A fitted model's guesses for real and hypothetical materials.

Q: What does ML-r2SCAN give for trigonal BaTi4S9 in P321, trigonal?
A: The static dielectric constant is 41.

Task: estimate the ML-r2SCAN+U and HSE06 result for rhombohedral HfSe4O8 in R-3m, rhombohedral.
Answer: static dielectric constant 12

Task: estimate the ML-r2SCAN+U, with HSE06's ε∞ result for tetragonal Al2WO6 in I41/acd, tetragonal.
Answer: static dielectric constant 18

Task: estimate the ML-r2SCAN+U and HSE06 result for orthorhombic Na3FeO4 in Fmm2, orthorhombic.
Answer: static dielectric constant 9

Q: What does ML-r2SCANh give for Zn2In4MoW3N12 in Pmm2?
A: The static dielectric constant is 19.

Task: estimate the ML-r2SCAN result for monoclinic K3LaCe2S6 in C2/m, monoclinic.
Answer: static dielectric constant 12

Q: What does ML-r2SCAN give for orthorhombic Ba2MnZrSe5 in Cmc21, orthorhombic?
A: The static dielectric constant is 25.

Q: What does ML-r2SCAN give for monoclinic YWN3 in C2/c, monoclinic?
A: The static dielectric constant is 15.

Q: What does ML-r2SCAN give for monoclinic Sr5Si2N6 in C2/c, monoclinic?
A: The static dielectric constant is 20.

Q: What does ML-r2SCAN give for tetragonal TlAg3C2F12 in P4/nmm, tetragonal?
A: The static dielectric constant is 9.

Q: What does ML-r2SCAN give for Ca3(BO3)N in P63/mmc?
A: The static dielectric constant is 11.

Task: estimate the ML-r2SCAN result for Cs3BSe3O12 in P21/c.
Answer: static dielectric constant 6.0

Task: estimate the ML-HSE06 result for BiInMoO6 in P-31c.
Answer: static dielectric constant 90

Q: What does ML-r2SCAN+U and HSE06 give for rhombohedral Ba4CoRe2O12 in R-3m, rhombohedral?
A: The static dielectric constant is 23.

Task: estimate the ML-r2SCAN result for triclinic Sr3Y2MoO9 in P-1, triclinic.
Answer: static dielectric constant 32

Q: What does ML-r2SCAN give for triclinic Ca2Ta2SiS3O6 in P-1, triclinic?
A: The static dielectric constant is 20.

Q: What does ML-r2SCAN+U and HSE06 give for monoclinic Fe3O7 in C2/c, monoclinic?
A: The static dielectric constant is 17.

Task: estimate the ML-r2SCAN and r2SCAN+rVV10 result for hexagonal Ca2CdSe3 in P-62m, hexagonal.
Answer: static dielectric constant 15

Task: estimate the ML-r2SCAN and r2SCAN+rVV10 result for Al3Ag3SnGe2Se12 in P1.
Answer: static dielectric constant 10

Task: estimate the ML-r2SCAN and r2SCAN+rVV10 result for LaScTe3 in Cmcm.
Answer: static dielectric constant 22

Task: estimate the ML-r2SCAN and r2SCAN+rVV10 result for triclinic Cr3Sb5Se5S12 in P-1, triclinic.
Answer: static dielectric constant 19

Task: estimate the ML-r2SCAN result for AcThPaO6 in Imm2.
Answer: static dielectric constant 24

Task: estimate the ML-r2SCANh result for orthorhombic Zr3O3N2 in Cmcm, orthorhombic.
Answer: static dielectric constant 18

Q: What does ML-r2SCAN and HSE06 give for monoclinic KMoSbO5 in P21/c, monoclinic?
A: The static dielectric constant is 10.